a Hf3Al3C5(0001) (P63/mmc)/HfS2(0001) (P-3m1) Schottky contact was studied in ML-r2SCAN+rVV10 with HSE06 band edges (remark: this method failed a lab check), where its electron barrier equals 0.25 eV.
Within ML-r2SCAN+rVV10 with HSE06 band edges, an Er(10-10) (P63/mmc)/TaON(11-1) (P21/c) Schottky contact (remark: this method failed a lab check; 4f levels left out) is found to have an electron barrier of 0.33 eV.
Within ML-r2SCAN+rVV10 with HSE06 band edges, Fm-3m Co2MnSi(111) on P63/mmc YCuO2(10-10) (remark: this method failed a lab check) is found to have an electron barrier of 1.78 eV.
an Al(111) (Fm-3m)/ZrO2(001) (P42/nmc) Schottky contact was studied in ML-r2SCAN+rVV10 with HSE06 band edges (remark: this method failed a lab check), where its electron barrier equals 0.86 eV.
a Ti3B4(001) (Immm)/YTaO4(010) (P2/c) Schottky contact, coincidence cell 2 was studied in ML-r2SCAN+rVV10 with HSE06 band edges (remark: this method failed a lab check), where its electron barrier equals 0.83 eV.
Within ML-r2SCAN+rVV10 with HSE06 band edges, a LuIr2(100) (Fd-3m)/GaSe(0001) (P-6m2) Schottky contact (remark: this method failed a lab check) is found to have an electron barrier of 0.71 eV.
a NbSe2(0001) (P63/mmc)/ZrO2(111) (Fm-3m) Schottky contact was studied in ML-r2SCAN+rVV10 with HSE06 band edges (remark: this method failed a lab check), where its electron barrier equals 3.13 eV.
a Mg(10-11) (P63/mmc)/Ga2O3(01-12) (R-3c) Schottky contact was studied in ML-r2SCAN+rVV10 with HSE06 band edges (remark: this method failed a lab check), where its electron barrier equals 0.37 eV.